Tl2SeI6 / ML-estimated bandgap / 1.7 eV

The ML-estimated bandgap shown by Rb0.08LiTl0.92Se2 is 1.68 eV.